Predictions of a model fitted to DFT for real and hypothetical materials (not simulated directly).

ML-r²SCAN+rVV10 run on Ag1 P1 Se3 (space group R-3, no. 148), (0001) facet finished: ionization energy = 5.57 eV
ML-DFT-r2SCAN run on Ba2Sn2Bi (space group Cmmm) finished: plasma frequency = 3.08 eV
ML-r²SCAN+rVV10 with HSE06 band edges run on Au(111)/Ca-terminated CaZrO3(010) (orthorhombic perovskite type) stack finished: electron barrier = 3.02 eV
ML-DFT-r2SCAN run on Ge2 Mn1 Sc2 (space group P4/mbm, no. 127), (112) facet finished: surface energy = 1.41 J/m2